Estimated by a model fitted to DFT

[ML-r2SCAN+rVV10] TmAu (110) on top of MgWO4 (110) (remark: this method failed a lab check: work of separation): work of separation = 1.94 J/m²
[ML-r2SCAN+rVV10] Ta3S2 (010) on top of Pa (110): work of separation = 2.35 J/m²
[ML-r2SCAN+rVV10] Sb (01-15) on top of Bi2Te2Se (0001) (remark: this method failed a lab check: work of separation): work of separation = 0.24 J/m²
[ML-r2SCAN+rVV10] RuAl (100) on top of Mo2C (101): work of separation = 6.14 J/m²
[ML-r2SCAN+rVV10] InS (010) on top of Nd2O3 (0001): work of separation = 0.81 J/m²
[ML-r2SCAN+rVV10] ErMg (100) on top of Ru5Si3 (010): work of separation = 3.93 J/m²
[ML-r2SCAN+rVV10] Sr (001) on an Al-terminated Ti2AlC (0001) substrate (remark: this method has passed no lab check, and failed one on pairs that react): work of separation = 1.24 J/m²
[ML-r2SCAN+rVV10] Hf5Te4 (110) on top of Ni2Ge (001): work of separation = 2.32 J/m²
[ML-r2SCAN+rVV10] cubic CdS (100) on top of LaSeF (10-10): work of separation = 0.8 J/m²
[ML-r2SCAN+rVV10] Zr2Ni (101) on top of Au (111): work of separation = 3.78 J/m²
[ML-r2SCAN+rVV10] Co (0001) on a Bi2O3 (−101) substrate (remark: this method failed a lab check: a work of adhesion's change between two substrates): work of separation = 1.16 J/m²
[ML-r2SCAN+rVV10] Co2MnGa (100) on top of VFeSb (100) (remark: this method failed a lab check: work of separation): work of separation = 3.95 J/m²
[ML-r2SCAN+rVV10] Cu2GeSe3 (010) on top of CoF2 (100): work of separation = 0.37 J/m²
[ML-r2SCAN+rVV10] P4/nmm Ta2Se(001) on Pm-3m TaIr3(100): work of separation = 1.74 J/m²
[ML-r2SCAN+rVV10] R-3m Bi4Se3(0001) on I4/mmm Bi2O2Te(101) (remark: this method failed a lab check: work of separation): work of separation = 0.35 J/m²
[ML-r2SCAN+rVV10] Zr (10-11) on top of PtSi (011): work of separation = 4.07 J/m²
[ML-r2SCAN+rVV10] YNi2 (110) on top of Ta (110): work of separation = 4.17 J/m²
[ML-r2SCAN+rVV10] R-3c CaCO3(10-14) on R-3m MgCN2(01-12): work of separation = 0.93 J/m²
[ML-r2SCAN+rVV10] P63/mcm Sc5Si3(0001) on P-3m1 AgScSe2(0001) (remark: this method failed a lab check: work of separation): work of separation = 2.55 J/m²
[ML-r2SCAN+rVV10] P63/mmc Zr(10-10) on Fm-3m NbC(100): work of separation = 3.63 J/m²
[ML-r2SCAN+rVV10] Ni(001) on Pt-ended PtCoO2(0001) (delafossite structure) (remark: this method has passed no lab check, and failed one on pairs that react): work of separation = 5.83 J/m²
[ML-r2SCAN+rVV10] IrGe (001) on top of TaRu (111): work of separation = 4.07 J/m²
[ML-r2SCAN+rVV10] LuIr2 (100) on top of Se (10-10) (remark: this method failed a lab check: work of separation): work of separation = 3.39 J/m²
[ML-r2SCAN+rVV10] P63/mmc Ti2AlC(0001) on Pm-3n Nb3Au(100): work of separation = 4.45 J/m²